Output of a DFT surrogate for known or invented materials.

- NdHf3F15 in R3m: ML-DFT-r2SCAN electronic permittivity 2.34
- Y3BS6 in C2/m: ML-DFT-r2SCAN predicted band gap 1.74 eV
- TlAuRu2Se5 in Pc: ML-r2SCAN+rVV10 formation energy -0.36 eV per atom
- Mo3Cd on amorphous ZrO2: ML-DFT-r2SCAN (remark: a learned potential made the glass; this method failed a lab check) effective work function 3.95 eV
- Zr6TaN7 in R-3: ML-DFT-r2SCAN formation energy -1.82 eV per atom
- Co7Ni12Bi3 in P63/mmc: ML-DFT-PBEsol formation energy 0.07 eV per atom
- Hf–La–Al–O–N glass (28.2 at.% Hf, 7.6 at.% La, 6.3 at.% Al, 19.7 at.% O and 38.3 at.% N): ML-r2SCAN with HSE06's shift (remark: a learned potential made the glass; this method failed a lab check) predicted Tauc gap 3.09 eV
- Hf–Zr–La–O glass (23 at.% Hf, 7.8 at.% Zr, 3 at.% La and 66.2 at.% O): ML-r2SCAN+rVV10 (remark: a learned potential made the glass) formation energy -3.73 eV/atom
- SrPdSnNb2 in I4mm: ML-DFT-r2SCAN plasma frequency 3.41 eV
- Ba2LiTc2IrO9 in Pmmm: ML-DFT-r2SCAN (remark: without LO-TO splitting) highest zone-center phonon 756 cm⁻¹
- PbFCl-type BaHCl (001)/orthorhombic SrHfO3 (010) junction: ML-r2SCAN+rVV10 (remark: this method failed a lab check) work of separation 0.74 J/m²
- BaMnSe2 in P21/c: ML-r2SCAN+rVV10 (remark: without LO-TO splitting) highest zone-center phonon 238 cm⁻¹
- SmInS3 in Pnma, (001) facet: ML-r2SCAN+rVV10 surface energy 0.74 J/m²
- Bi3PTe2 in C2/c: ML-r2SCAN+rVV10 plasma frequency 6.23 eV
- Hf2Zn3Pt12 in Fmm2: ML-DFT-r2SCAN shear modulus 80 GPa
- Nb3O7F in Cm: ML-DFT-HSE06 electronic permittivity 4.58
- Ba3MnTi2O9 in P-3m1: ML-r2SCAN+U electron effective mass 1.67 electron masses
- Sr3CaLaY3B4 in P4/mmm: ML-DFT-r2SCAN formation energy -0.17 eV per atom
- CaNi2Ge2 in I4/mmm, (101) facet: ML-DFT-r2SCAN work function 3.19 eV
- fcc Co (111)/hexagonal Be (0001) junction, fit 3: ML-r2SCAN+rVV10 (remark: this method failed a lab check) work of separation 4.28 J/m²
- Cu2Ga2O5 in P4212, Cl on O's site: ML-r2SCAN with HSE06 band edges (remark: further charges may be stable) transition level above valence band (+1/0) 2.69 eV
- monolayer α-In2Se3 (octahedral In down) on Zn(10-10): ML-r2SCAN+rVV10 unrelaxed work of separation 0.52 J/m²
- ThAu2Ni2 in P4/nmm: ML-DFT-r2SCAN bulk modulus 146 GPa
- AgTiTeO6 in C2/c: ML-DFT-r2SCAN static dielectric constant 17.3
- ZrIr9Ga2 in R-3m, pair of Ga_Zr and Zr_Ga antisite defects, charge: 0: ML-DFT-r2SCAN energy to exchange two nearby atoms 0.73 eV
- MgF2 (magnesium difluoride) in Fm-3m, neutral fluorine vacancy, in the fluorine-rich limit: ML-DFT-r2SCAN formation energy 7.15 eV
- Co6SiPd2W3N8 in P-31m, neutral W vacancy, W-rich: ML-DFT-r2SCAN formation energy 3.15 eV
- Sb (elemental antimony) in R-3m, isolated Mo solute atom: ML-r2SCAN+rVV10 heat of solution from its element 2.26 eV
- Zr8MnAl7Fe7Pd in P2, (11-1) facet: ML-DFT-r2SCAN surface energy 2.04 J/m²
- interface of InP with InSb on AlAs0.25Sb0.75(001): ML-HSE06 + SOC (remark: this method failed a lab check) electron barrier from the first layer into the second 0.27 eV
- ZnSb2Te4 in P3: ML-r2SCAN+rVV10 static dielectric constant 57.1
- LaHf2O6(IO3) in Pbcm, hafnium on the lanthanum site: ML-DD-RSH-CAM (remark: further charges may be stable) transition level above valence band (0/-1) 4.23 eV